Machine-learning estimates for possibly hypothetical materials.

When a-Zn₀.₅₅Zr₀.₃₅Hf₀.₁O₁.₄₅ is calculated with ML-r²SCAN with HSE06's shift (remark: a learned potential made the glass; this method failed a lab check), the estimated E_Tauc is 4.32 eV. When Y3ScPb3O12 (Pc) is calculated with ML-DFT-r2SCAN, the hole effective mass is 3.8 mₑ.